Surrogate-model predictions

surrogate r²SCAN+rVV10 predicts that Pm-3m YB6(110) on I4/m Nb5Se4(110) has an interfacial work of separation of 1.33 J/m².